Surrogate-model predictions

Q: What does ML-r²SCAN+rVV10 give for trigonal Sb₂Te(0001) on top of orthorhombic BaBr₂(001) (remark: this method failed a lab check: work of separation)?
A: The ideal work of separation (W_sep) is 0.24 J m⁻².

Q: What does ML-r²SCAN+rVV10 give for orthorhombic NdRhO₃(001) on top of cubic GaAs(110)?
A: The ideal work of separation (W_sep) is 1.67 J m⁻².

Task: estimate the ML-r²SCAN+rVV10 result for cubic FeRh(100) on top of orthorhombic SiSe₂(010) (remark: this method failed a lab check: work of separation).
Answer: ideal work of separation (W_sep) 1.88 J m⁻²

Q: What does ML-r²SCAN+rVV10 give for cubic ZrN(100) on top of cubic ScSb(100)?
A: The ideal work of separation (W_sep) is 1.25 J m⁻².

Task: estimate the ML-r²SCAN+rVV10 result for cubic CoSi₂(111) on top of cubic SrCl₂(111) (remark: this method failed a lab check: work of separation).
Answer: ideal work of separation (W_sep) 0.31 J m⁻²

Q: What does ML-r²SCAN+rVV10 give for trigonal Pr₂O₃(0001) on top of monoclinic MgGeO₃(11-1)?
A: The ideal work of separation (W_sep) is 1.42 J m⁻².

Q: What does ML-r²SCAN+rVV10 give for orthorhombic K₂SO₄(100) on top of rhombohedral MoS₂(0001)?
A: The ideal work of separation (W_sep) is 0.2 J m⁻².

Q: What does ML-r²SCAN+rVV10 give for cubic Nb₃Ge(111) on top of hexagonal WS₂(0001) (remark: this method failed a lab check: work of separation)?
A: The ideal work of separation (W_sep) is 1.17 J m⁻².

Task: estimate the ML-r²SCAN+rVV10 result for hexagonal Ti₃AlC₂(0001) on top of cubic PdSb₂(111).
Answer: ideal work of separation (W_sep) 3.32 J m⁻²

Q: What does ML-r²SCAN+rVV10 give for tetragonal Pt₂Si(101) on top of tetragonal AgInS₂(110) (remark: this method failed a lab check: work of separation)?
A: The ideal work of separation (W_sep) is 1.39 J m⁻².

Q: What does ML-r²SCAN+rVV10 give for tetragonal Ta₅Si₃(101) on top of orthorhombic K₂SO₄(100) (remark: this method failed a lab check: work of separation)?
A: The ideal work of separation (W_sep) is 0.91 J m⁻².

Q: What does ML-r²SCAN+rVV10 give for WSi-terminated W₅Si₃(110) with an In(101) overlayer (remark: this method has passed no lab check, and failed one on pairs that react)?
A: The separation work is 2.55 J m⁻².